# Output of a DFT surrogate for known or invented materials (not calculations)

Zn0.5Cd0.5S0.1875Se0.5625Te0.25/In0.625Al0.375As heterojunction on a (001) InP substrate / ML-HSE06 + spin-orbit coupling / estimated band gap of In0.625Al0.375As 1.16 eV
Rh4SnGe3Hf4 (R3) / ML-r2SCAN+rVV10 / V/N 17.6 Å³/atom
MnCrCu2GeAuSe7 (I-42m) / ML-r2SCAN+rVV10 / interband contribution to ε_2 at 5 eV 6.83
In3BaP2 (C2/m) / ML-r2SCAN / average interband ε₂ between 800 and 2500 nm 13.9
Fm-3m BaS(100) on R-3m RbSmO2(0001) / ML-r2SCAN+rVV10 / potential step due to the interface dipole 0.44 eV
ordered La2Se0.5S2.5 (Iba2) / ML-r2SCAN+rVV10 and r2SCAN / frequency ω of the strongest infrared-active mode 191 cm^-1
Sc4GeTe3 (Cmcm) / ML-r2SCAN / stiffness coefficient c11 129 GPa
Mn2Zn3As4Pt3C4 (P3m1) / ML-r2SCAN / interband contribution to ε_2 at 1.5 eV 16.4
AlNi2Sr6O12 (C2/m) / ML-r2SCAN+U / ω_p,max 1.52 eV
Ga4Os2Ca3 (C2/m) / ML-r2SCAN / ε_1 at 633 nm 1.0
BiPdZr2 (P21/m) / ML-r2SCAN / Fermi-level DOS including spin-orbit effects 0.66 per eV per atom
W2ZnO5 (P21), calculated at 300 K / ML-r2SCAN / volumetric heat capacity at constant volume 2.72 MJ/(m³ K)
IrNiPt2Si4 (Amm2) / ML-r2SCAN / R at the reflectance dip 41.4 %
HfNaKCl6 (P-31c) / ML-r2SCAN+rVV10 shifted to the HSE06 gap / optical absorption edge at 10 μm⁻¹ (direct transitions only) 5.88 eV
GaCs3S3 (P21/c), calculated at 300 K / ML-r2SCAN+rVV10 / lattice thermal diffusivity (D_lat) 0.316 mm²/s
V4N9 (P-3m1) / ML-r2SCAN+U / Debye velocity 4.93 km/s